Machine-learning estimates, not calculations

We ran ML-HSE06 on the (Mg$_{\mathrm{Hf}}$ + O$_{\mathrm{Hf}}$) complex in HfO$_{2}$ (space group Pca2$_{1}$) and found that its binding energy E$_{b}$ for Fermi level in the middle of the gap (energy cost of separating the pair) is 0.56 eV.